Estimates from a network trained on simulations for materials that may not exist (not simulated directly).

When GaAs/Si0.96875Sn0.03125 on GaAs(110) is calculated with ML-HSE06 with spin–orbit coupling (remark: this method failed a lab check), the electron barrier from the first layer into the second is -0.4 eV. We ran ML-HSE06 with spin–orbit coupling on the Ge0.40625Si0.59375/Ge0.15625Si0.84375 interface, pseudomorphic on GaAs(110) (remark: this method failed a lab check) and found that its electron barrier from the first layer into the second is -0.2 eV. When Si/Ge0.9375Sn0.0625 on GaAs(001) is calculated with ML-HSE06 with spin–orbit coupling (remark: this method failed a lab check), the electron barrier from the first layer into the second is 0.6 eV. When In0.125Al0.6875Ga0.1875As/Cd0.6875Mg0.3125Se on GaAs(001) is calculated with ML-HSE06 with spin–orbit coupling (remark: this method failed a lab check), the electron barrier from the first layer into the second is -0.7 eV. When the In0.4375Ga0.5625As0.25P0.75/Al0.1875In0.8125As interface, pseudomorphic on In0.375Al0.625As(001) is calculated with ML-HSE06 with spin–orbit coupling (remark: this method failed a lab check), the electron barrier from the first layer into the second is -0.3 eV. When the Al0.5625In0.4375As/In0.125Al0.0625Ga0.8125As interface, pseudomorphic on AlAs0.25Sb0.75(001) is calculated with ML-HSE06 with spin–orbit coupling (remark: this method failed a lab check), the electron barrier from the first layer into the second is -0.5 eV. When the Ga0.5In0.5As/InAs interface, pseudomorphic on GaSb(001) is calculated with ML-HSE06 with spin–orbit coupling (remark: this method failed a lab check), the electron barrier from the first layer into the second is -0.1 eV. We ran ML-HSE06 with spin–orbit coupling on the Ga0.125Al0.875N/Al0.75In0.25N interface, pseudomorphic on In0.25Ga0.75N(10−10) (remark: this method failed a lab check) and found that its electron barrier from the first layer into the second is -0.7 eV. We ran ML-HSE06 with spin–orbit coupling on the Al0.5In0.5As/MgTe0.5625S0.4375 interface, pseudomorphic on Al0.0625Ga0.9375Sb(001) (remark: this method failed a lab check) and found that its electron barrier from the first layer into the second is 0.9 eV. We ran ML-HSE06 with spin–orbit coupling on the Ga0.9375Al0.0625As/Al0.5Ga0.5As0.4375Sb0.5625 interface, pseudomorphic on GaAs(110) (remark: this method failed a lab check) and found that its electron barrier from the first layer into the second is 0.1 eV. We ran ML-HSE06 with spin–orbit coupling on the ZnO/Ga0.1875Al0.8125N interface, pseudomorphic on ZnO(10−10) (remark: this method failed a lab check) and found that its electron barrier from the first layer into the second is 1.2 eV. We ran ML-HSE06 with spin–orbit coupling on the Al0.5625In0.4375As/In0.5625Ga0.4375As0.625Sb0.375 interface, pseudomorphic on InAs(001) (remark: this method failed a lab check) and found that its electron barrier from the first layer into the second is -0.4 eV. We ran ML-HSE06 with spin–orbit coupling on the Ga0.4375In0.5625As/In0.5625Ga0.4375As0.125P0.25Sb0.625 interface, pseudomorphic on InP(110) (remark: this method failed a lab check) and found that its electron barrier from the first layer into the second is 0.5 eV. When In0.0625Al0.9375As/In0.25Al0.75As on GaSb(001) is calculated with ML-HSE06 with spin–orbit coupling (remark: this method failed a lab check), the electron barrier from the first layer into the second is 0.1 eV. When the AlSb0.5As0.5/Al0.375In0.625P interface, pseudomorphic on GaAs(001) is calculated with ML-HSE06 with spin–orbit coupling (remark: this method failed a lab check), the electron barrier from the first layer into the second is 0.2 eV. When the Mg0.0625Cd0.9375S/In0.6875Al0.3125As0.875P0.125 interface, pseudomorphic on Cd0.125Mg0.875Se(110) is calculated with ML-HSE06 with spin–orbit coupling (remark: this method failed a lab check), the electron barrier from the first layer into the second is 0.2 eV. We ran ML-HSE06 with spin–orbit coupling on the AlP0.0625As0.9375/Al0.75In0.25As interface, pseudomorphic on Si(110) (remark: this method failed a lab check) and found that its electron barrier from the first layer into the second is 0.0 eV. When GaAs0.0625Sb0.9375/Al0.75Ga0.25P on GaAs(001) is calculated with ML-HSE06 with spin–orbit coupling (remark: this method failed a lab check), the electron barrier from the first layer into the second is -0.3 eV. We ran ML-HSE06 with spin–orbit coupling on the AlP0.25As0.75/Ga0.5625Al0.4375As interface, pseudomorphic on InP(001) (remark: this method failed a lab check) and found that its electron barrier from the first layer into the second is 0.2 eV. When the Al0.125Ga0.875As0.8125P0.1875/Ga0.625In0.375P interface, pseudomorphic on AlAs0.4375P0.5625(001) is calculated with ML-HSE06 with spin–orbit coupling (remark: this method failed a lab check), the electron barrier from the first layer into the second is 0.0 eV. We ran ML-HSE06 with spin–orbit coupling on Si0.46875Ge0.53125/Si0.9375Sn0.0625 on Si0.375Ge0.625(001) (remark: this method failed a lab check) and found that its electron barrier from the first layer into the second is -0.3 eV. We ran ML-HSE06 with spin–orbit coupling on the Ga0.25Al0.75As/GaP0.1875As0.8125 interface, pseudomorphic on GaAs(001) (remark: this method failed a lab check) and found that its electron barrier from the first layer into the second is -0.1 eV. We ran ML-HSE06 with spin–orbit coupling on the Al0.5In0.5As/GaSb interface, pseudomorphic on In0.125Al0.875Sb(001) (remark: this method failed a lab check) and found that its electron barrier from the first layer into the second is 0.3 eV. When the Ge0.96875Si0.03125/Ge0.28125Si0.71875 interface, pseudomorphic on Si0.5Ge0.5(001) is calculated with ML-HSE06 with spin–orbit coupling (remark: this method failed a lab check), the electron barrier from the first layer into the second is -0.4 eV. We ran ML-HSE06 with spin–orbit coupling on Si0.09375Ge0.90625/Si on GaAs(110) (remark: this method failed a lab check) and found that its electron barrier from the first layer into the second is -0.4 eV. When CdSe/In0.625Al0.375As on GaSb(001) is calculated with ML-HSE06 with spin–orbit coupling (remark: this method failed a lab check), the electron barrier from the first layer into the second is 0.2 eV. We ran ML-HSE06 with spin–orbit coupling on Al0.125Ga0.875As0.8125Sb0.1875/GaP0.875Sb0.125 on GaAs(001) (remark: this method failed a lab check) and found that its electron barrier from the first layer into the second is 0.0 eV. We ran ML-HSE06 with spin–orbit coupling on the Ga0.1875In0.8125As/Ga0.875Al0.125As interface, pseudomorphic on ZnSe(110) (remark: this method failed a lab check) and found that its electron barrier from the first layer into the second is 0.6 eV. When the Ge0.03125Si0.96875/Si interface, pseudomorphic on Si0.375Ge0.625(001) is calculated with ML-HSE06 with spin–orbit coupling (remark: this method failed a lab check), the electron barrier from the first layer into the second is 0.0 eV. We ran ML-HSE06 with spin–orbit coupling on InP/In0.5Ga0.5P on GaAs(001) (remark: this method failed a lab check) and found that its electron barrier from the first layer into the second is 0.3 eV. When GaAs0.9375P0.0625/In0.5Al0.5As0.0625P0.9375 on MgS0.5Se0.5(001) is calculated with ML-HSE06 with spin–orbit coupling (remark: this method failed a lab check), the electron barrier from the first layer into the second is 0.3 eV. When Zn0.3125Cd0.6875Te/MgTe on InP(001) is calculated with ML-HSE06 with spin–orbit coupling (remark: this method failed a lab check), the electron barrier from the first layer into the second is 0.5 eV.